Surrogate-model predictions

Q: What does surrogate r2SCAN+rVV10 give for V(110) on ZrSi(111) (FeB structure) (remark: this method has passed no lab check, and failed one on pairs that react)?
A: The W$_{sep}$ is 3.89 J m⁻².

Task: estimate the surrogate r2SCAN+rVV10 result for Fm-3m Xe(111) on R-3m Bi2Te3(0001).
Answer: W$_{sep}$ 0.18 J m⁻²

Task: estimate the surrogate r2SCAN+rVV10 result for Li$_2$CeP$_2$(10$\bar{1}$1) grown on BaMoO$_4$(001).
Answer: W$_{sep}$ 0.59 J m⁻²

Task: estimate the surrogate r2SCAN+rVV10 result for MnPt(101) grown on OsAs$_2$(010) (remark: this method failed a lab check: work of separation).
Answer: W$_{sep}$ 2.37 J m⁻²

Q: What does surrogate r2SCAN+rVV10 give for TmMg(100) grown on La$_2$Si$_2$O$_7$(011) (remark: this method failed a lab check: work of separation)?
A: The W$_{sep}$ is 1.65 J m⁻².

Task: estimate the surrogate r2SCAN+rVV10 result for PdAs$_2$(110) grown on tetragonal GeO$_2$(100) (remark: this method failed a lab check: work of separation).
Answer: W$_{sep}$ 0.55 J m⁻²

Q: What does surrogate r2SCAN+rVV10 give for HfO$_2$(111) (baddeleyite type) with a Sr(001) overlayer (remark: this method failed a lab check: a work of adhesion's change between two substrates)?
A: The W$_{sep}$ is 0.87 J m⁻².

Q: What does surrogate r2SCAN+rVV10 give for Pmmn Cu3Sn(100) on P-3m1 TiTe2(0001)?
A: The W$_{sep}$ is 0.79 J m⁻².

Q: What does surrogate r2SCAN+rVV10 give for ilmenite-structured ZnTiO$_3$(0001) with a Pt(001) overlayer (remark: this method failed a lab check: a work of adhesion's change between two substrates)?
A: The W$_{sep}$ is 1.22 J m⁻².

Q: What does surrogate r2SCAN+rVV10 give for HfRu(110) grown on ZnF$_2$(110) (remark: this method failed a lab check: work of separation)?
A: The W$_{sep}$ is 1.61 J m⁻².

Q: What does surrogate r2SCAN+rVV10 give for Pbam Ru5Si3(100) on Fm-3m Al(110)?
A: The W$_{sep}$ is 4.08 J m⁻².

Task: estimate the surrogate r2SCAN+rVV10 result for TaAs(103) grown on NaYS$_2$(10$\bar{1}$1) (remark: this method failed a lab check: work of separation).
Answer: W$_{sep}$ 0.72 J m⁻²

Task: estimate the surrogate r2SCAN+rVV10 result for Zr$_5$Al$_3$C(10$\bar{1}$0) grown on Y$_2$BiO$_2$(001).
Answer: W$_{sep}$ 2.23 J m⁻²

Q: What does surrogate r2SCAN+rVV10 give for NdMg$_2$(111) grown on ThN(111)?
A: The W$_{sep}$ is 2.37 J m⁻².

Task: estimate the surrogate r2SCAN+rVV10 result for TaAs(001) grown on TiGe$_2$(010).
Answer: W$_{sep}$ 3.35 J m⁻²

Q: What does surrogate r2SCAN+rVV10 give for SrF$_2$(111) grown on cubic GeTe(100)?
A: The W$_{sep}$ is 0.23 J m⁻².